These calculated values have been blurred a little, so none is exact.

In this work, the segregation energy (from the interior of GaAs) for O as an interstitial at the interface of GaAs on Ge(110) (1.46×10¹⁴ per cm²) at the approximate r2SCAN level is about -0.64 eV.
In approximate HSE06, the metastable transition level above valence band (+2/+1) associated with an In–Al defect pair (InZn–AlZn) in zinc-blende ZnSe (No. 216) is about 2.79 eV.
Our approximate r2SCAN estimate of the lowest energy found relative to the nearest pair (charge 0, 3.56 Å apart) for F on O's site next to Zn on Al's site in alpha-Al2O3 (R-3c) is 0.30 eV.
Turning to tetragonal InGaAs$_{2}$(100) [zincblende (110)] on a triclinic Te$_{3}$SeO$_{8}$(001) substrate, the approximate r²SCAN+rVV10 with HSE06 band edges valence offset (film less substrate) amounts to 2.7 eV.
Property: activation energy of diffusion; system: Mo migration by the vacancy mechanism in Au (Fm-3m, fcc, on Au's site, paired with a vacancy of Au); approximate r2SCAN value: about 1.2 eV.
Method: approximate r2SCAN; property: transition level above valence band (0/-2); structure: a H–Mg defect pair (H$_\text{i}$–Mg$_\text{B}$) in h-boron nitride (No. 194); value: about 4.2 eV.
Going by approximate HSE06, the binding energy (positive if they attract) (between neutral defects) for a W–Ge defect pair (WIn–GeIn) in bixbyite indium oxide should be -0.22 eV.
For diffusion of O-site N via O vacancies in bixbyite yttrium oxide (q = -1) (remark: At the highest saddle the closed shell isn't the lowest electronic state), approximate HSE06 gives the top of the highest hop in which the guest moves as about 2.7 eV.
What does approximate HSE06 give for the metastable transition level above valence band (+3/+2) of a H–vacancy defect pair (H$_\text{i}$–V$_\text{O}$) in zirconium silicate (No. 141)? about 4.6 eV.
With the approximate r2SCAN functional, the energy relative to the main interface site (in place of Ge, in the third atomic layer of Ge) for Se substituting for Ge or Si at the interface between Si$_{0.5}$Ge$_{0.5}$ and the Ge(001) substrate (1.55 x 10^14 cm^-2) (remark: the alloy is an ordered stand-in) works out to 0.22 eV.
[approximate r²SCAN+rVV10 with HSE06 band edges] The conduction offset (film less substrate) for orthorhombic Sb$_{2}$Se$_{3}$(100) on a tetragonal Si$_{3}$Ge(110) [diamond structure (100)] substrate is -0.20 eV.
Using approximate r2SCAN, we find that the activation energy of diffusion for diffusion of Au-site Ni via Au vacancies in fcc gold (remark: 2 of the search's elastic bands or relaxations gave no result, which could hide a lower path) is 1.18 eV.
The approximate r2SCAN top of the highest hop in which the guest moves for Mn migration by the vacancy mechanism in Mo (Im-3m, bcc, on Mo's site, paired with a vacancy of Mo) is 1.15 eV.
